Approximate values from a learned model for known or invented materials (not simulated directly):

In₀.₁₂₅Al₀.₈₇₅N/Al₀.₄₃₇₅Ga₀.₅₆₂₅N heterojunction, coherently strained to (10−10)-oriented GaN by ML-HSE06 with spin–orbit coupling -> estimated bandgap of the first layer 4.20 eV
orthorhombic CsPb₃Cl₇ (Amm2) by ML-r2SCAN+rVV10 -> estimated V(dE_g/dV) 1.31 eV